Estimates for ideal, clean interfaces

Be(10-10) (P63/mmc)/Sr2NBr(10-14) (R-3m) interface by ML-r2SCAN+rVV10 (remark: this method failed a lab check: work of separation) => work of separation W_sep 1.36 J/m2
TaC(100) (Fm-3m)/PtSn2(111) (Fm-3m) interface by ML-r2SCAN+rVV10 => work of separation W_sep 1.08 J/m2
InTaO4(010) (P2/c)/Sr3SiO(010) (Pnma) interface by ML-r2SCAN+rVV10 => work of separation W_sep 1.58 J/m2
SrHg(110) (Pm-3m)/Re(0001) (P63/mmc) interface by ML-r2SCAN+rVV10 => work of separation W_sep 2.37 J/m2